ML estimates for known or invented materials

crystalline Hf3VN4/a-ZrO2, with 7 O/nm² at the interface / ML-DFT (r2SCAN) (remark: a learned potential made the glass) / W_sep (unrelaxed) 5.2 J/m^2
Lu3Ti on amorphous Al2O3 with 7 O/nm² between them / ML-DFT (r2SCAN) (remark: a learned potential made the glass) / W_sep (unrelaxed) 3.2 J/m^2
ScTa/a-Al2O3 / ML-DFT (r2SCAN) (remark: a learned potential made the glass) / W_sep (unrelaxed) 4.0 J/m^2
ZnAu/a-Al2O3 / ML-DFT (r2SCAN) (remark: a learned potential made the glass) / W_sep (unrelaxed) 0.9 J/m^2
HfAu3 on amorphous SiO2 / ML-DFT (r2SCAN) (remark: a learned potential made the glass) / W_sep (unrelaxed) 0.6 J/m^2
HfCu on amorphous SiO2 / ML-DFT (r2SCAN) (remark: a learned potential made the glass) / W_sep (unrelaxed) 2.1 J/m^2
Sr3Pd/a-Al2O3 / ML-DFT (r2SCAN) (remark: a learned potential made the glass) / W_sep (unrelaxed) 2.2 J/m^2
Pt3In/a-SiO2 / ML-DFT (r2SCAN) (remark: a learned potential made the glass) / W_sep (unrelaxed) 0.3 J/m^2